Estimated by a model fitted to DFT

{"compound": "zinc-blende AlAs", "system": "La–Zr complex (La_Al–Zr_Al)", "method": "surrogate HSE06", "remark": "shallow levels aren't counted", "transition level above valence band (+1/0) [eV]": 1.78}
{"compound": "diamond cubic Si", "space_group": "Fd-3m", "system": "Al on Si's site next to Ga on Si's site", "method": "ML-estimated HSE06", "binding energy (positive if they attract) (Al_Si(-1) + Ga_Si(-1) → Al_Si–Ga_Si(-2)) [eV]": -0.67}
{"compound": "zinc-blende Si₀.₅Ge₀.₅", "space_group": "#216", "system": "C–Mg complex (C_Si–Mg_Ge), ordered alloy", "method": "ML-estimated HSE06", "remark": "shallow levels aren't counted", "transition level above valence band (0/-2) [eV]": 0.32}
{"compound": "wurtzite AlN", "space_group": "P63mc", "system": "Ca on Al's site next to interstitial N", "method": "surrogate HSE06", "remark": "shallow levels aren't counted", "transition level above valence band (+2/+1) [eV]": 1.05}